Estimates for ideal, clean interfaces

crystal, method, remark, ideal work of separation (W_sep) [J/m2]
SiC2N4 (100) with a SrTl (111) overlayer, ML-estimated r2SCAN+rVV10, this method failed a lab check: work of separation, 1.88
Fm-3m CaTe(100) on Fm-3m PbSe(111), ML-estimated r2SCAN+rVV10, -, 0.33
P4/mmm MnIr(112) on I4/mcm Ir3Si(110), ML-estimated r2SCAN+rVV10, -, 4.96
Li (110) with an YB6 (111) overlayer, ML-estimated r2SCAN+rVV10, -, 1.35